Surrogate-model predictions

According to estimated r2SCAN+rVV10, Pm-3n Nb3Sn(100) on top of P42/mnm SnO2(110) (remark: this method failed a lab check: work of separation) has a work of separation of 2.55 J/m².
According to estimated r2SCAN+rVV10, F-43m ScNiSb(110) on top of I-42d CdSnP2(110) has a work of separation of 2.16 J/m².
At the estimated r2SCAN+rVV10 level, Im-3m Nb(111) on Pm-3m BaMoO3(100) shows a work of separation of 3.48 J/m².
At the estimated r2SCAN+rVV10 level, Al3Sc(111) on Ti-ended Ti2AlN(0001) (211 MAX structure) (remark: this method has passed no lab check, and failed one on pairs that react) shows a work of separation of 3.82 J/m².
At the estimated r2SCAN+rVV10 level, Pm-3m HoTl(111) on top of I4/mcm Ir3Si(101) shows a work of separation of 3.89 J/m².
At the estimated r2SCAN+rVV10 level, P63/mmc NiSb(10-10) on top of Pm-3m ErMg(100) shows a work of separation of 2.91 J/m².
At the estimated r2SCAN+rVV10 level, Fm-3m ThN(100) on top of P4/nmm BaHI(001) (remark: this method failed a lab check: work of separation) shows a work of separation of 0.41 J/m².
At the estimated r2SCAN+rVV10 level, the Bi(0001)/VB(111) interface (remark: this method has passed no lab check, and failed one on pairs that react) shows a work of separation of 1.23 J/m².
At the estimated r2SCAN+rVV10 level, the La(111)/Ta2O5(110) interface (remark: this method failed a lab check: a work of adhesion's change between two substrates) shows a work of separation of 2.43 J/m².
According to estimated r2SCAN+rVV10, Pmmn CuTe(001) on top of Pnma PdGe(111) has a work of separation of 0.94 J/m².
According to estimated r2SCAN+rVV10, P4/mbm Hf3Ge2(100) on Fm-3m PbSe(110) (remark: this method failed a lab check: work of separation) has a work of separation of 2.01 J/m².
According to estimated r2SCAN+rVV10, Fd-3m YPt2(100) on top of F-43m CuCl(100) (remark: this method failed a lab check: work of separation) has a work of separation of 2.73 J/m².
At the estimated r2SCAN+rVV10 level, the Mo(110)/Sr2TiO4(001) interface (remark: this method failed a lab check: a work of adhesion's change between two substrates) shows a work of separation of 1.32 J/m².
According to estimated r2SCAN+rVV10, Cmcm YSi(010) on R3c Ag3AsSe3(11-20) (remark: this method failed a lab check: work of separation) has a work of separation of 1.88 J/m².
At the estimated r2SCAN+rVV10 level, I41/amd YSi2(101) on top of Pm-3m TiRe(111) shows a work of separation of 4.96 J/m².
At the estimated r2SCAN+rVV10 level, the Ga(010)/MoSi2(101) interface (remark: this method has passed no lab check, and failed one on pairs that react) shows a work of separation of 2.34 J/m².